Learned estimates of DFT results for known or invented materials

formula & space group & method & bulk modulus [GPa] \\
\hline
Pr$_2$PO$_4$(AsO$_4$) & I$\bar{4}$m2, No. 119 & ML-r2SCAN & 126 \\
Ti$_3$FeO & P$\bar{6}$m2, No. 187 & ML-r2SCAN & 160 \\